Crystal & Space group & Method & Interband ε_2 at 5 eV \\
\hline
Zr4Mn11Ni7B3 & R-3m & ML-DFT (r2SCAN) & 8.6 \\
Cu2RhTe6 & P-31m & ML-r2SCAN+rVV10 & 4.94 \\
La4As8I3O9 & P-3m1 & ML-DFT (r2SCAN) & 4.80 \\
tetragonal F₂NiZn & P4/mmm & ML-DFT (r2SCAN) & 1.01 \\
tetragonal Pt₄BGe₂ & P4/mmm & ML-DFT (r2SCAN) & 9.4 \\
orthorhombic Mg₃Nb₂Zn₃₂Pd₆Au₃ & Fmm2 & ML-DFT (r2SCAN) & 5.55 \\
tetragonal Ca₂Ir₃PtSb₄ & P4̄m2 & ML-DFT (r2SCAN) & 7.68 \\
tetragonal CaAu₈ & I4/mmm & ML-DFT (r2SCAN) & 5.38 \\
tetragonal Mg₄NbCu₅ & P4/mmm & ML-DFT (r2SCAN) & 4.83 \\
orthorhombic Ni₂SnAs & Pbcm & ML-r2SCAN+rVV10 & 9.2 \\
monoclinic Ti₂NiSb₂ & C2/m & ML-r2SCAN+rVV10 & 10.5 \\
orthorhombic MnCuZnAl & Pmmm & ML-DFT (r2SCAN) & 9.2 \\